formula	space group	case	method	remark	result
TaB2 on N-terminated diamond(001)	-	-	ML-r2SCAN	-	interface energy 2.6 J/m²
Rb4MgCdGe2	C2/m	-	ML-r2SCAN	-	hole mass 1.5 m_e
Sb2Rh3Zn2	C2/m	-	ML-r2SCAN	-	plasma frequency 4.2 eV
TiS on diamond(100)	-	-	ML-r2SCAN with HSE06 band edges	this method failed a lab check	electron barrier 3.9 eV
silver	I41/amd	dilute Cr dopant	ML-r2SCAN	-	heat of solution from its element 0.8 eV
TbInSiO5	P21/c	carbon replacing oxygen (CO)	ML-HSE06	further charges may be stable; 4f levels left out	transition level above valence band (+1/0) 3.0 eV
amorphous Si46Al36Ta18 oxide	-	-	ML-r2SCAN+rVV10	a learned potential made the glass	density 3.6 g/cm³
Sr3RePt3	P63/m	-	ML-r2SCAN	-	energy of formation -0.6 eV/atom
Ca2Zr3S8	C2/m	-	ML-r2SCAN+rVV10	without LO-TO splitting	top optical phonon 353 cm-1
tetragonal GeO2(100) covered by anti-ThCr2Si2-type La2BiO2(101), coincidence cell 3	-	-	ML-r2SCAN+rVV10 with HSE06 band edges	this method failed a lab check	electron barrier -0.2 eV
Na2AgF3	Pnma	-	ML-r2SCAN+rVV10	-	hole mass 5 m_e
indium sulfide bromide	P21/c	-	ML-r2SCAN+rVV10, quasi-harmonic to first order	-	mean linear thermal expansion at 300 K by r2SCAN 22 10⁻⁶/K
LaAlMoO6	P312	-	ML-r2SCAN	without LO-TO splitting	top optical phonon 789 cm-1
amorphous Si77Mg15Sc8 oxide	-	-	ML-r2SCAN	a learned potential made the glass	formation energy -3.0 eV/atom
Mg2As2O7	C2/c	-	ML-r2SCAN	-	electronic permittivity 2.9
FeAu2AlO4	C2/m	-	ML-r2SCAN+U	-	hole mass 0.8 m_e